Estimates from a network trained on simulations for possibly hypothetical materials (not simulated directly).

monoclinic potassium tetrachloromanganate(II) (K$_{2}$MnCl$_{4}$) (No. 4) by ML-r2SCAN+U+rVV10 → hole mass 9.0 m_e
monoclinic BaP$_{2}$O$_{4}$(SeO$_{3}$)$_{2}$·H$_{2}$O (No. 14) by ML-DFT-r2SCAN → hole mass 8.8 m_e
monoclinic C$_{14}$Cl$_{4}$F$_{12}$Pd (No. 15) by ML-r2SCAN+rVV10 → hole mass 9.1 m_e
orthorhombic calcium silicon nitride (CaSiN$_{2}$) (No. 64) by ML-DFT-r2SCAN → hole mass 0.98 m_e
triclinic Ag$_{2}$O$_{11}$Te$_{4}$ (No. 2) by ML-DFT-r2SCAN → hole mass 5.0 m_e
monoclinic Bi$_{4}$Fe$_{8}$LaO$_{24}$Sm$_{3}$ (No. 15) by ML-r2SCAN+U → hole mass 2.27 m_e
monoclinic F$_{8}$H$_{2}$Na$_{2}$Pt (No. 12) by ML-DFT-r2SCAN → hole mass 11.6 m_e
orthorhombic Nb$_{3}$O$_{12}$RbTe$_{2}$ (No. 57) by ML-DFT-r2SCAN → hole mass 5.5 m_e
monoclinic InO$_{6}$Sr$_{2}$Ta (No. 12) by ML-DFT-r2SCAN → hole mass 2.35 m_e
trigonal Br$_{7}$IRb$_{2}$Th (No. 164) by ML-r2SCAN+rVV10 → hole mass 2.58 m_e
orthorhombic Al$_{8}$GeO$_{14}$ (No. 58) by ML-DFT-r2SCAN → hole mass 5.7 m_e
monoclinic C$_{12}$H$_{10}$Cl$_{2}$N$_{2}$S$_{2}$ (No. 14) by ML-r2SCAN+rVV10 → hole mass 6.0 m_e
TlPuCl6 (R-3) by ML-r2SCAN+U+rVV10 → hole mass 3.03 m_e
CsRb3Ge4As4I6Br18 (P312) by ML-r2SCAN+rVV10 → hole mass 1.27 m_e
triclinic As$_{6}$Ga$_{4}$In$_{2}$K$_{6}$O$_{3}$ (No. 2) by ML-DFT-r2SCAN → hole mass 0.88 m_e
trigonal MgMnO$_{8}$S$_{2}$ (No. 150) by ML-r2SCAN+U → hole mass 10.8 m_e